# Properties predicted by machine learning (not simulated directly)

When a neutral O vacancy in PdTe2O7 (P21/c) (O-rich) is calculated with ML-DFT (r2SCAN), the E_f is 1.41 eV.